Estimates from a network trained on simulations for possibly hypothetical materials.

Formula, Functional, Remark, Result
"Ga0.1875In0.8125As–InSb0.4375P0.5625 heterointerface, coherently strained to (001)-oriented MgSe", ML-HSE06 + SOC, this method failed a lab check, VBO (In0.8125Ga0.1875As − InP0.5625Sb0.4375) -0.34 eV
"Cd0.5625Zn0.4375Se–Hg0.1875Cd0.6875Mg0.125S0.875Se0.125 heterointerface, coherently strained to (001)-oriented Zn0.625Cd0.375Se", ML-HSE06 + SOC, this method failed a lab check, VBO (Zn0.4375Cd0.5625Se − Hg0.1875Cd0.6875Mg0.125S0.875Se0.125) 0.45 eV
Al0.0625Ga0.9375As0.5625Sb0.4375/In0.5625Al0.125Ga0.3125As on InAs(001), ML-HSE06 + SOC, this method failed a lab check, VBO (Al0.0625Ga0.9375As0.5625Sb0.4375 − In0.5625Al0.125Ga0.3125As) 0.36 eV
"Ga0.875In0.125Sb–AlP0.4375As0.5625 heterointerface, coherently strained to (001)-oriented InP", ML-HSE06 + SOC, this method failed a lab check, VBO (In0.125Ga0.875Sb − AlAs0.5625P0.4375) 1.41 eV